These calculated values have been blurred a little, so none is exact

When the complex formed by Hf-site W and Hf-site La in monoclinic HfO2 [P21/c, #14] is calculated with approximate hybrid DFT (HSE06) (remark: some electrons of La_Hf–W_Hf(-4) may be the host's own), the transition level above valence band (-2/-4) is 5.43 eV.
We ran approximate hybrid DFT (HSE06) on the complex formed by Hf-site W and O-site F in ordered Hf0.5Zr0.5O2 [Pc, #7] (ordered alloy structure) (remark: some electrons of F_O–W_Hf(-2) may be the host's own; some electrons of F_O–W_Hf(-5) may be the host's own; F_O–W_Hf(-5) may not be converged) and found that its transition level above valence band (-2/-5) is 5.16 eV.